Surrogate-model predictions

Formula & Method & Remark & Work of separation [J/m²] \\
\hline
C(111) [Fd-3m] on a CaMg2N2(0001) [P-3m1] substrate & ML-r2SCAN+rVV10 & - & 1.8 \\
LaZn5(10-10) [P6/mmm] on a Co2B(110) [I4/mcm] substrate & ML-r2SCAN+rVV10 & - & 3.9 \\
Co2FeGa(100) [Fm-3m] on an YP(100) [Fm-3m] substrate & ML-r2SCAN+rVV10 & - & 2.8 \\
Pt2Ge3(100) [Pnma] on a SiC(111)B [F-43m] substrate & ML-r2SCAN+rVV10 & this method failed a lab check: work of separation & 3.2 \\
YIr2(100) [Fd-3m] on a CaO(100) [Fm-3m] substrate & ML-r2SCAN+rVV10 & this method failed a lab check: work of separation & 1.1 \\
Rh(111) [Fm-3m] on a MnAl(001) [P4/mmm] substrate & ML-r2SCAN+rVV10 & - & 5 \\
TmTl(111) [Pm-3m] on a Cs(100) [Im-3m] substrate & ML-r2SCAN+rVV10 & - & 0.8 \\
KN3(112) [I4/mcm] on a CuInO2(11-20) [R-3m] substrate & ML-r2SCAN+rVV10 & - & 0.7 \\
Ir(111) [Fm-3m] on a NbGa3(101) [I4/mmm] substrate & ML-r2SCAN+rVV10 & - & 4.5 \\
TiSe(10-10) [P63/mmc] on a Ti(0001) [P63/mmc] substrate & ML-r2SCAN+rVV10 & - & 2.7 \\
LaRu2(111) [Fd-3m] on a ZrNi3(0001) [P63/mmc] substrate & ML-r2SCAN+rVV10 & - & 3.5 \\
K(110)/BaWO4(001) & ML-r2SCAN+rVV10 & this method failed a lab check: a work of adhesion's change between two substrates & 0.5 \\
Ta(110)/WO3(−101) & ML-r2SCAN+rVV10 & this method failed a lab check: a work of adhesion's change between two substrates & 1.9 \\
P6/mmm NdGa2(0001) on P63/mmc Ti2AlC(0001) & ML-r2SCAN+rVV10 & - & 3.7 \\
P63/mmc CuScO2(11-20) on P4/nmm PrOBr(001) & ML-r2SCAN+rVV10 & - & 0.4 \\
Pm-3m TmTl(110) on P-4m2 InGaAs2(100) [zincblende (110)] & ML-r2SCAN+rVV10 & this method failed a lab check: work of separation & 1.6 \\
MoP(10-11) [P-6m2] on a CoSi2(111) [Fm-3m] substrate & ML-r2SCAN+rVV10 & - & 3.1 \\
Cu(111) [Fm-3m] on a SrF2(110) [Fm-3m] substrate & ML-r2SCAN+rVV10 & this method failed a lab check: work of separation & 0.4 \\
Fd-3m LaRu2(111) on I4/mmm ZrAl3(001) & ML-r2SCAN+rVV10 & - & 2.7 \\
La10Si8O3(10-10) [P6/mmm] on a TbHg(111) [Pm-3m] substrate & ML-r2SCAN+rVV10 & - & 2 \\
ScRh3(111) [Pm-3m] on an Ir(111) [Fm-3m] substrate & ML-r2SCAN+rVV10 & - & 5.3 \\
Nb3B2(110) [P4/mbm] on a LaMg(110) [Pm-3m] substrate & ML-r2SCAN+rVV10 & - & 3.2 \\
Fd-3m LaNi2(111) on P63/mmc AuSn(0001) & ML-r2SCAN+rVV10 & - & 2.7 \\
Ti5Si4(001) [P41212] on a Ni3C(10-14) [R-3c] substrate & ML-r2SCAN+rVV10 & - & 4.8 \\
Ta2Ni(110) [I4/mcm] on an YCo5(11-21) [P6/mmm] substrate & ML-r2SCAN+rVV10 & - & 4.7 \\
ZrW2(110) [Fd-3m] on a NbIr3(110) [Pm-3m] substrate & ML-r2SCAN+rVV10 & - & 6.8 \\
TiSi(210) [Pnma] on a Li(110) [Im-3m] substrate & ML-r2SCAN+rVV10 & - & 1.7 \\
Cu6Sn5(001) [C2/c] on a Na3AgO2(001) [Ibam] substrate & ML-r2SCAN+rVV10 & this method failed a lab check: work of separation & 1.1 \\
AlP(110) [F-43m] on a Bi2O3(010) [P21/c] substrate & ML-r2SCAN+rVV10 & - & 0.8 \\
P63/mmc Zr(0001) on P63/mmc Ru(10-10) & ML-r2SCAN+rVV10 & - & 5.7 \\
Pm-3n V3Sn(111) on P63/mmc Tc(0001) & ML-r2SCAN+rVV10 & - & 5.1 \\
P-6m2 TaN(10-10) on F-43m GaN(100) & ML-r2SCAN+rVV10 & this method failed a lab check: work of separation & 1.9 \\